ML estimates for materials that may not exist (not simulated directly):

* monoclinic BMoO4Cl in C2/m, #12, neutral boron vacancy (VB), B-rich: ML-r²SCAN defect formation energy without geometry optimisation 11.9 eV
* C4H4Se2Br2 in P-1, neutral Se vacancy, Se-rich: ML-r2SCAN+rVV10 defect formation energy without geometry optimisation 3.15 eV